{"formula": "melt-quenched amorphous Ga13Ge25Se14Te48", "xc": "ML-r2SCAN+D3", "remark": "a learned potential made the glass", "estimated gap without tail states [eV]": 1.09}
{"formula": "amorphous Ge29S71", "xc": "ML-r2SCAN+D3", "remark": "a learned potential made the glass", "estimated gap without tail states [eV]": 2.42}
{"formula": "amorphous Sr61Si24Co15 oxynitride with 37% N", "xc": "ML-r2SCAN", "remark": "a learned potential made the glass", "estimated gap with tail states [eV]": 2.13}
{"formula": "amorphous Mg41Ti31Si28 oxide", "xc": "ML-HSE06", "remark": "a learned potential made the glass", "estimated gap with tail states [eV]": 4.46}
{"formula": "melt-quenched amorphous Si0.83Sr0.17OxNy (N/(N+O) = 0.27)", "xc": "ML-HSE06", "remark": "a learned potential made the glass", "estimated gap with tail states [eV]": 4.43}
{"formula": "melt-quenched amorphous Ga10Ge8S63Sb19", "xc": "ML-r2SCAN+D3", "remark": "a learned potential made the glass", "estimated gap without tail states [eV]": 2.01}
{"formula": "a-SiYAlOx (Si:Y:Al = 47:28:25)", "xc": "ML-HSE06", "remark": "a learned potential made the glass", "estimated gap with tail states [eV]": 5.72}
{"formula": "melt-quenched amorphous As54Se29Si9Te8", "xc": "ML-r2SCAN+D3", "remark": "a learned potential made the glass", "estimated gap without tail states [eV]": 1.48}